Estimated by a model fitted to DFT

a film of NbIr(101) on Ta2N(11-2-1) was studied in ML-predicted r²SCAN+rVV10, where its work per unit area to separate the interface into two free surfaces equals 4.67 J/m^2.
Within ML-predicted r²SCAN+rVV10, Cmce Ga(001) on P-6m2 MoP(0001) is found to have a work per unit area to separate the interface into two free surfaces of 3.97 J/m^2.
Fm-3m NdSe(100) on P-3m1 Ba5Nb4O15(0001) was studied in ML-predicted r²SCAN+rVV10 (remark: this method failed a lab check: work of separation), where its work per unit area to separate the interface into two free surfaces equals 0.98 J/m^2.
Within ML-predicted r²SCAN+rVV10, a Ce(111) coating on TiAl-terminated antiperovskite-type Ti3AlN(001) (remark: this method has passed no lab check, and failed one on pairs that react) is found to have a reversible work per unit area to separate the interface into two free surfaces of 2.53 J/m^2.